## CoHfV2O6 (cobalt hafnium vanadium oxide) (#1)
ML-r2SCAN+U and HSE06 results
(k_t²)_max: 3.32 %